Crystal & Space group & Functional & SOC-induced conduction-band spin splitting [meV] \\
\hline
Cs$_2$PbI$_4$ & Cmmm, No. 65 & ML-r2SCAN + SOC & 0.0 \\